Surrogate-model predictions for possibly hypothetical materials (not calculations):

When Ag2MgSnS4 [#139] is calculated with ML-r2SCAN meta-GGA, the frequency of the most intense IR-active phonon is 211 cm⁻¹.
We ran ML-r2SCAN+rVV10 and r2SCAN on Ca2P7Br [P21/m] and found that its frequency of the most intense IR-active phonon is 258 cm⁻¹.